Estimated by a model fitted to DFT

cobalt aluminide (110) bonded to N-terminated tungsten carbide-type tantalum nitride (0001) was studied in ML-r2SCAN+rVV10 (remark: this method has passed no lab check, and failed one on pairs that react), where its work of separation W_sep equals 4.15 J/m².
Within ML-r2SCAN+rVV10, C2/m Ni₃Sn₄(001)/P6₃/mmc gallium selenide (0001) (remark: this method failed a lab check: work of separation) is found to have a work of separation W_sep of 0.39 J/m².
Within ML-r2SCAN+rVV10, Pmmn Ag3Sn(001) on P4/mmm CoPt(001) is found to have a work of separation W_sep of 2.86 J/m².
Within ML-r2SCAN+rVV10, R-3c lanthanum aluminate (01-12)/Cmcm indium phosphate (011) is found to have a work of separation W_sep of 1.73 J/m².
Within ML-r2SCAN+rVV10, Im-3m molybdenum(110)/I4₁/amd tin(100) is found to have a work of separation W_sep of 3.26 J/m².
Within ML-r2SCAN+rVV10, R-3m RbLaO₂(10-14)/C2/c Bi₂Se₃O₁₀(100) is found to have a work of separation W_sep of 1.06 J/m².
Within ML-r2SCAN+rVV10, Pm-3m SrTl(111)/Pnma lanthanum gallate (110) (remark: this method failed a lab check: work of separation) is found to have a work of separation W_sep of 1.27 J/m².
Within ML-r2SCAN+rVV10, P-6m2 zirconium monotelluride (10-10)/P-43m copper tantalum selenide (100) (remark: this method failed a lab check: work of separation) is found to have a work of separation W_sep of 0.64 J/m².
Within ML-r2SCAN+rVV10, Fm-3m thorium monoselenide (100)/P-43n silver phosphate (100) (remark: this method failed a lab check: work of separation) is found to have a work of separation W_sep of 2.55 J/m².
Within ML-r2SCAN+rVV10, Fm-3m Ni(100) on Pnma SrZnO2(001) (remark: this method failed a lab check: work of separation) is found to have a work of separation W_sep of 1.87 J/m².
P-3m1 Sb₂Te(0001)/Cmcm Hf₃AlN(001) was studied in ML-r2SCAN+rVV10, where its work of separation W_sep equals 1.87 J/m².
Within ML-r2SCAN+rVV10, Immm Nb₃B₄(001)/P6/mmm aluminum diboride (0001) is found to have a work of separation W_sep of 4.76 J/m².